A fitted model's guesses for possibly hypothetical materials (not first-principles results)

ML-HSE06 hybrid DFT run on Ba1 Mo2 O11 Se2 [Cmc21] finished: optical dielectric constant = 3.59
ML-r2SCAN meta-GGA run on Ru5 Sc4 Sn1 [P4/mmm], (110) face finished: specific surface energy = 1.94 J/m2
ML-r2SCAN meta-GGA run on Al1 Sb16 Si7 Zn8 [I-4], (100) face finished: specific surface energy = 0.64 J/m2
ML-r2SCAN+rVV10 with HSE06 band edges run on Pnnm OsSb2(110) on Fm-3m GeTe(110) finished: hole barrier from the film into the substrate = -0.96 eV
ML-r2SCAN+rVV10 with HSE06 band edges run on GaS monolayer supported on NbC(100) (remark: this method failed a lab check) finished: n-SBH = 0.29 eV
ML-r2SCAN meta-GGA run on crystalline Hf3Nb/a-Al2O3 stack, with 7 interfacial O atoms per nm² (remark: a learned potential made the glass) finished: ideal work of separation with unrelaxed surfaces = 2.32 J/m2
ML-vdW-DF-cx run on Ba8 In4 N1 Sr1 [I4/m], (110) face finished: work function Φ = 2.39 eV
ML-r2SCAN meta-GGA run on Cr9 Hg2 Mg6 Nb12 Rh3 [Cm] finished: rigidity modulus = 52 GPa
ML-r2SCAN meta-GGA run on Nb2Zn4Te6O21 [P-1] finished: conduction-band effective mass = 3.6 m_0
ML-r2SCAN+rVV10 with HSE06 band edges run on Pm-3m Ni3Ge(111)/P63/mmc WSe2(0001) (remark: this method failed a lab check) finished: n-SBH = 0.57 eV
an ML model of a calculation of effective masses (r2SCAN on HSE06's structure, without spin-orbit coupling) run on Al1 Cd1 La3 S7 [P63] finished: mean hole effective mass m_h* = 1.55 m_0
ML-r2SCAN meta-GGA run on B3 Hf1 Sc1 [Cmcm] finished: formation energy = -0.90 eV per atom